Estimates from a network trained on simulations for known or invented materials (not simulated directly):

* RbTl₂Ga₂AuSe₇ in #105: ML-r²SCAN+rVV10 electron DOS effective mass 0.6 m_e
* LiV₅Fe₂MoO₁₉ in #5: ML-r²SCAN+U electron DOS effective mass 11 m_e
* BaThP2 in R-3m: ML-r²SCAN+rVV10 electron DOS effective mass 0.7 m_e
* Ba₂NaYBr₄F₄ in #2: ML-r²SCAN+rVV10 electron DOS effective mass 1.6 m_e
* C₈H₁₀N₄O₂ in #2: ML-r²SCAN+rVV10 electron DOS effective mass 6 m_e
* rubidium yttrium cobalt fluoride (RbY₅Co₄F₂₄) in #12: ML-r²SCAN+U electron DOS effective mass 22 m_e
* cesium rubidium magnesium germanide (CsRbMgGe) in #38: ML-DFT-r2SCAN electron DOS effective mass 0.4 m_e
* CsNa₂BN₂ in #139: ML-DFT-r2SCAN electron DOS effective mass 0.4 m_e